Surrogate-model predictions

| crystal | method | remark | work of interfacial separation [J m-2] |
|---|---|---|---|
| Pnma NiSi(001) on P4/nmm HfSiS(001) | ML-estimated r2SCAN+rVV10 | - | 1.09 |
| Pnma Pt2Ge3(201) on Pm-3m YZn(100) | ML-estimated r2SCAN+rVV10 | - | 3.11 |
| CuAl(11-2) [C2/m]/CdZnTe2(100) [P-4m2] [zincblende (110)] interface | ML-estimated r2SCAN+rVV10 | this method failed a lab check: work of separation | 1.02 |
| MoSe2(0001) [P6_3/mmc]/BeTe(100) [F-43m] interface | ML-estimated r2SCAN+rVV10 | - | 0.31 |